Estimates from a network trained on simulations for known or invented materials (not first-principles results):

According to ML-r2SCAN+rVV10, Br$_4$Cs$_2$Zn (Pnma, #62) (remark: without LO-TO splitting) has a top zone-centre optical mode of 228 cm⁻¹.
At the ML-r2SCAN with HSE06 band edges level, the As vacancy (V$_{\mathrm{As}}$) in As$_2$SiZn (I$\bar{4}$2d, #122) (remark: further charges may be stable) shows a (+1/0) thermodynamic transition level above the valence band edge of 0.45 eV.